| Compound | Symmetry | Case | Theory | Remark | Result |
|---|---|---|---|---|---|
| Nd2Al9Te4N7O2 | P-1 | - | ML-DFT (r2SCAN) | 4f levels left out | predicted band gap 1.66 eV |
| Mg2Ag3Ga8 | C2/m | - | ML-DFT (r2SCAN) | without LO-TO splitting | highest zone-center phonon frequency 237 cm-1 |
| CoAs3 | Im-3 | Ga replacing As, optimal growth conditions for forming the defect | ML-r2SCAN with HSE06 band edges | further charges may be stable | formation energy with Fermi level in mid gap 0.49 eV |
| Sb2TeSe2(0001) contacted by ZrH2(112) | - | - | ML-r2SCAN+rVV10 with HSE06 band edges | this method failed a lab check | electron barrier -0.30 eV |
| amorphous Se-B-As (36 at.% B and 21 at.% As, balance Se) | - | - | ML-r2SCAN with HSE06's shift | a learned potential made the glass; this method failed a lab check | predicted Tauc gap 1.99 eV |
| Ge2Te5 | R-3m | - | ML-DFT (r2SCAN) | - | formation energy 0.08 eV/atom |
| Cs2CdSe2(010) slab | Ibam | - | ML-DFT (r2SCAN) | - | surface energy 0.14 J/m2 |
| ZnSnFe4O8 | F-43m | - | ML-r2SCAN+U and HSE06 | - | electronic permittivity 5.63 |
| Sr2In2O5 | C2/m | W on O's site | ML-r2SCAN with HSE06 band edges | further charges may be stable | transition level above valence band (+1/0) 2.69 eV |
| Zn(0001) deposited on Zr-terminated 211 MAX-type Zr2SnC(0001) | - | - | ML-r2SCAN+rVV10 | this method failed a lab check | work of separation 3.29 J/m² |
| PbHF3 | P21/m | - | ML-DFT (r2SCAN) | - | predicted band gap 5.05 eV |
| TiS/Ge(111) interface | - | - | ML-r2SCAN with HSE06 band edges | this method failed a lab check | electron barrier 0.55 eV |